Surrogate-model predictions for known or invented materials (not simulated directly)

| compound | symmetry | system | functional | remark | result |
|---|---|---|---|---|---|
| BaHg2As2 | Fddd | at 300 K | ML-r²SCAN+rVV10 | - | κ$_{ph}$ ∥ c 0.56 W m-1 K-1 |
| monoclinic C$_{14}$H$_{14}$BrNO$_{2}$ | Cc, monoclinic | - | ML-r²SCAN+rVV10 shifted to the HSE06 gap | - | Δn(λ → ∞) 0.228 |
| tetragonal Sc$_{2}$MgNi | P4/mmm, tetragonal | - | ML-r2SCAN | - | DOS at the Fermi level 0.681 per eV per atom |
| Hf2Pd9Au | P4/mmm | - | ML-r2SCAN | - | T$_{lum}$ (film thickness 10 nm) 11.9 % |
| hexagonal ZrScCr$_{2}$Co$_{2}$Pd$_{2}$ | P$\bar{6}$m2, hexagonal | - | ML-r2SCAN | - | longitudinal speed of sound 5.07 km s⁻¹ |
| orthorhombic (H$_{3}$O)MgBr$_{3}$ | Pnma, orthorhombic | - | ML-r²SCAN+rVV10 | - | phonon free energy at 100 K 126.4 meV atom⁻¹ |
| amorphous B$_{11}$N$_{24}$Si$_{65}$ (ρ = 2.525 g/cm³) | - | - | ML-r²SCAN+rVV10 | a learned potential made the glass; the potential biases the coordination | average coordination number 3.7 |
| orthorhombic RbNbW$_{2}$O$_{9}$ | Cmm2, orthorhombic | - | ML-r2SCAN | - | phonon free energy at 100 K 64.8 meV atom⁻¹ |